{"compound": "IrRhRuW", "space_group": "P6/mmm", "system": "(10-11) surface plane", "method": "ML-DFT-r2SCAN", "WF [eV]": 4.7}
{"compound": "Al4CuMgSrV5", "space_group": "Amm2", "system": "(0 2 1) surface plane", "method": "ML-DFT-r2SCAN", "WF [eV]": 3.5}
{"compound": "InMoRh2", "space_group": "Fm-3m", "system": "(2 1 0) surface plane", "method": "ML-DFT-r2SCAN", "WF [eV]": 4.4}
{"compound": "Lu2Rh2Sn", "space_group": "P4/mbm", "system": "(2 0 1) surface plane", "method": "ML-DFT-r2SCAN", "WF [eV]": 3.8}
{"compound": "OsZr3", "space_group": "P63/mmc", "system": "(10-10) surface plane", "method": "ML-DFT-r2SCAN", "WF [eV]": 3.5}
{"compound": "CuGaInMoPdRu", "space_group": "P-62m", "system": "(11-21) surface plane", "method": "ML-DFT-r2SCAN", "WF [eV]": 4.6}
{"compound": "SrCd4", "space_group": "Cmcm", "system": "(010) surface", "method": "ML-DFT-r2SCAN", "WF [eV]": 3.5}
{"compound": "PtScSi3", "space_group": "Cmmm", "system": "(1 3 1) surface plane", "method": "ML-DFT-r2SCAN", "WF [eV]": 4.4}
{"compound": "Ga4Ru5SnTa3V9", "space_group": "P1", "system": "(1 -1 0) surface plane", "method": "ML-DFT-r2SCAN", "WF [eV]": 4.2}
{"compound": "Ca2ZnPd2", "space_group": "Immm", "system": "(011) surface", "method": "ML-DFT-r2SCAN", "WF [eV]": 3.0}
{"compound": "AgLa", "space_group": "Cmcm", "system": "(0 0 1) surface plane", "method": "ML-DFT-r2SCAN", "WF [eV]": 3.0}
{"compound": "BaCd2Co", "space_group": "Cmcm", "system": "(1 1 2) surface plane", "method": "ML-DFT-r2SCAN", "WF [eV]": 3.1}
{"compound": "Sc2TiN3", "space_group": "I4/mmm", "system": "(110) surface", "method": "ML-DFT-r2SCAN", "WF [eV]": 2.3}
{"compound": "Cu3Si7", "space_group": "Im-3m", "system": "(321) surface", "method": "ML-DFT-r2SCAN", "WF [eV]": 4.6}
{"compound": "InPdSr", "space_group": "Pnma", "system": "(1 0 0) surface plane", "method": "ML-DFT-r2SCAN", "WF [eV]": 2.4}
{"compound": "RbCu2Si2", "space_group": "I4/mmm", "system": "(105) surface", "method": "ML-DFT-r2SCAN", "WF [eV]": 2.6}